Machine-learning estimates, not calculations

Br on O's site next to Si on Hf's site in HfO2 (space group Pca21) was studied in surrogate HSE06 (remark: shallow levels aren't counted), where its E_CBM - E(+/3+) equals 5.28 eV. Within surrogate HSE06, Be at the Al position paired with F at the O position in theta-Al2O3 is found to have an Eb (energy cost of separating the pair) for Be_Al^- + F_O^+ ⇌ (Be_Al–F_O)^0 of 1.25 eV. Within ML-estimated HSE06, Ga on Sn's site next to Si on Sn's site in rutile SnO2 (space group P42/mnm) (remark: shallow levels aren't counted) is found to have an E_CBM - E(-/0) of 1.69 eV. Within ML-predicted HSE06, Si at the Ga position paired with F at an interstitial site in zinc-blende GaP is found to have an Eb (energy cost of separating the pair) for Si_Ga^+ + F_i^+ ⇌ (Si_Ga–F_i)^2+ of -0.19 eV. Li at the Zr position paired with Se at the O position in HfZrO4 (space group No. 7) (atomically ordered alloy) was studied in ML-HSE06 (remark: shallow levels aren't counted), where its E(3-/-) - E_VBM equals 2.71 eV. Be at the In position paired with O at the P position in zinc-blende InP (space group No. 216) was studied in ML-estimated HSE06, where its Eb (energy cost of separating the pair) for neutral defects equals 1.85 eV. As at the C position paired with Be at the Si position in 4H-SiC (space group No. 186) was studied in ML-HSE06 (remark: shallow levels aren't counted), where its E(0/+) - E_VBM equals 0.24 eV. Within estimated HSE06, Re at the Ga position paired with H at an interstitial site in CuAu-I ordered InGaAs2 (space group No. 115) (atomically ordered alloy) is found to have an Eb (energy cost of separating the pair) for neutral defects of 0.36 eV. Al at the Ti position paired with Na at the Ti position in rutile TiO2 (space group No. 136) was studied in surrogate HSE06 (remark: shallow levels aren't counted), where its E_CBM - E(4-/2-) equals 2.36 eV. Within ML-predicted HSE06, Cl at the O position paired with Y at the La position in hexagonal La2O3 is found to have an Eb (energy cost of separating the pair) for Cl_O^0 + Y_La^0 ⇌ (Cl_O–Y_La)^0 of 0.4 eV. Within estimated HSE06, Ga at the Si position paired with Na at the Ge position in zinc-blende SiGe (atomically ordered alloy) is found to have an Eb (energy cost of separating the pair) for Ga_Si^- + Na_Ge^+ ⇌ (Ga_Si–Na_Ge)^0 of 0.81 eV. Within ML-predicted r2SCAN, Bi hopping between interstitial positions in CdTe (space group No. 216) (zinc-blende, q=+2) is found to have a migration barrier of 0.97 eV. C at the O position paired with a native O interstitial in alpha-quartz SiO2 (space group No. 154) was studied in estimated HSE06, where its Eb (energy cost of separating the pair) for C_O^+ + O_i^0 ⇌ (C_O–O_i)^+ equals 5.59 eV. Within surrogate HSE06, N at the O position paired with K at an interstitial site in quartz-type GeO2 is found to have an Eb (energy cost of separating the pair) for N_O^+ + K_i^+ ⇌ (N_O–K_i)^2+ of -0.66 eV. Within surrogate HSE06, K at the Ga position paired with Cl at an interstitial site in hexagonal GaN is found to have an Eb (energy cost of separating the pair) for neutral defects of 2.75 eV. Within surrogate r2SCAN, As migration by the interstitial mechanism in Si3N4 (space group P63/m) (β-phase, charge +3) is found to have a migration barrier of 0.27 eV. A substitutional Al impurity paired with a substitutional Au impurity in diamond cubic Si (space group No. 227) was studied in ML-predicted HSE06 (remark: shallow levels aren't counted), where its E(2-/-) - E_VBM equals 1.09 eV. Within ML-estimated HSE06, C at the In position paired with H at an interstitial site in bixbyite In2O3 is found to have an Eb (energy cost of separating the pair) for C_In^+ + H_i^+ ⇌ (C_In–H_i)^2+ of 1.14 eV. Within estimated HSE06, Mn at the Al position paired with Zn at the Al position in wurtzite AlN is found to have an Eb (energy cost of separating the pair) for Mn_Al^+ + Zn_Al^- ⇌ (Mn_Al–Zn_Al)^0 of 0.71 eV. K at the Zn position paired with Ti at the Zn position in zincite (ZnO) was studied in ML-HSE06, where its Eb (energy cost of separating the pair) for EF at the CBM equals 0.88 eV. Within ML-predicted HSE06, a substitutional vanadium impurity paired with H at an interstitial site in Ge-I is found to have an Eb (energy cost of separating the pair) for vanadium_Ge^- + H_i^+ ⇌ (vanadium_Ge–H_i)^0 of 1.19 eV. Mn at the Sc position paired with an O-site vacancy in cubic Sc2O3 (space group No. 206) was studied in ML-HSE06 (remark: shallow levels aren't counted), where its E(2+/3+) - E_VBM equals 1.09 eV. Ag at the Zn position paired with C at the Zn position in sphalerite (ZnS) was studied in estimated HSE06 (remark: shallow levels aren't counted), where its E_CBM - E(3-/-) equals 0.12 eV. Within ML-estimated r2SCAN, N-vacancy-assisted migration of N-site Mo in TiN (space group No. 225) (rock-salt) is found to have a migration barrier of 3.7 eV.